Properties predicted by machine learning for materials that may not exist (not calculations).

When C16H32Br2Ga2S2O2 in P-1 is calculated with ML-r²SCAN+rVV10, the hole eff. mass is 9 m_e.
We ran ML-r²SCAN+rVV10 on a-Ge₅₆Si₂₅Te₁₉ (remark: a learned potential made the glass) and found that its Young's modulus is 65 GPa.